Estimates, from a fitted model

Columns: ML-estimated energy gap [eV]; ML-estimated Debye temperature [K]; ML-estimated highest zone-centre phonon frequency [cm⁻¹]
AgB3As2S10 = 2.18 230 800
Dy2Se3 = 1.82 230 210
Cd0.9Zn0.1GeP2 = 1.78 350 390
CuInSe1.9Te0.1 = 0.98 220 220
Dy2HgS4 = 1.94 210 340
Cd0.2Ga0.84Sb0.8Te0.16 = 0.76 240 230
V2Zr0.08Te1.92O9 = 2.23 350 950
Si0.39Ti0.61O2 = 3.57 690 1000
CdMgGe2P4 = 2.05 370 400
Sr3La2P4S16 = 3.38 270 580
H8C16Cl2O2F2 (space group P2_1/c) = 1.97 260 3300
CuIn0.05Ga0.95S1.88Te0.12 (space group I-42d) = 2.26 330 370
Ba4Sb3ClO8 = 3.20 230 710
K3Si7Bi3Se20 = 1.65 180 490
FeRhF6 = 2.44 350 600
CdTeBr = 2.17 150 200
Ca4GdSiB3O12 = 6.47 540 1300
Cu0.5841Ag0.0059Ga0.575V0.42S2 = 1.36 290 450
GePbSe3 = 1.56 170 300
CdBiTmS4 = 1.61 220 320
La2ZrSe5 = 1.08 250 240
P0.3Sb0.7BrO2F6 = 3.92 190 1100
K6HgO4 = 2.49 240 420
GeTa2O6 (space group Cc) = 2.99 400 930
As2S8Zr = 2.06 230 510
CaIn2Te4 = 1.20 160 200
Te5Zn0.95Co0.05Se (space group P4/mmm) = 0.77 170 200
V0.06Fe1.94GeF6 (space group Fmmm) = 4.18 360 560
RbPb2V3O10 = 2.53 250 970
ScNb(HgO3)2 = 3.10 320 780
RbBaPS3 = 3.50 190 510
LaV2BiO8 = 2.62 330 890